Tl₂CaSe₂ (space group #72); ML-r2SCAN; birefringence Δn 0.245
GaCrWO₆ (space group #102); ML-r2SCAN+U; DOS effective mass m*_DOS (holes) 10.7 m_0
AuSF (space group P3m1); ML-r2SCAN+rVV10 and r2SCAN; strongest infrared line wavenumber 443 1/cm
CuAuSn2 (space group P-3m1); ML-r2SCAN; ħω of the lowest plasmon 13.1 eV